## hexagonal LaCu4Al8 [#187]
ML-r2SCAN meta-GGA results
universal anisotropy factor A_U: 0.065